Surrogate-model predictions for real and hypothetical materials.

the lutetium nickel carbide Lu4Ni13C4 (#65) was studied in ML-r²SCAN, where its electrical resistivity at 300 K equals 52 μΩ·cm.
Within ML-r²SCAN, crystalline W3Zr on an a-HfSiO4 substrate, with 2 interfacial O atoms per nm² (remark: a learned potential made the glass; this method failed a lab check) is found to have an effective work function (EWF) of 4.21 eV.